These calculated values have been blurred a little, so none is exact

[approximate HSE06 hybrid DFT] hafnon (hafnium(IV) silicate), N–Ti defect pair (N_O–Ti_Hf): ε(−/2−) − E_v = 4.81 eV
[approximate HSE06 hybrid DFT] hafnium dioxide [Pca21], Ta–Y defect pair (Ta_Hf–Y_Hf): binding energy E_b (neutral defects, energy cost of separating the pair) = 4.24 eV
[approximate HSE06 hybrid DFT] 4H-carborundum, As–F defect pair (As_Si–F_i): ε(2+/0) − E_v = 0.65 eV
[approximate r2SCAN meta-GGA] hexagonal lanthanum(III) oxide [P-3m1], He diffusing interstitially, q = 0 (remark: The lowest form's or the saddle's largest moves, in the smaller cell and then in HSE06, add up to over 0.8 Å, so HSE06's value is less sure): E_m in the (0 0 1) plane = 0.96 eV
[approximate r2SCAN meta-GGA] rocksalt tantalum(IV) carbide [Fm-3m], N–vacancy pair moving on the C sublattice: migration barrier for 3D diffusion = 3.42 eV
[approximate r2SCAN meta-GGA] β-gallia [C2/m], Al–vacancy pair moving on the Ga sublattice, q = -3 (remark: r2SCAN's barrier changed by -0.31 eV from the smaller supercell to the larger, so it may not be converged in the cell's size): energy barrier for migration along [0 1 0] = 2.43 eV
[approximate HSE06 hybrid DFT] monoclinic ZrO2 [P21/c], Nb on Zr's site next to interstitial H: binding energy E_b ((Nb_Zr-H_i)^2+ from Nb_Zr^+ + H_i^+, energy cost of separating the pair) = 0.11 eV
[approximate HSE06 hybrid DFT] α-Al2O3 [R-3c], Hf on Al's site next to N on O's site: binding energy E_b ((Hf_Al-N_O)^- from Hf_Al^0 + N_O^-, energy cost of separating the pair) = 0.53 eV